These calculated values have been blurred a little, so none is exact

crystal	space group	system	functional	complex binding energy for Ca_Al[-] + Mg_Al[-] → (Ca_Al-Mg_Al)[2-] (> 0 is attractive) [eV]
alpha-Al2O3	R-3c	Ca on Al's site next to Mg on Al's site	approximate HSE06	-0.81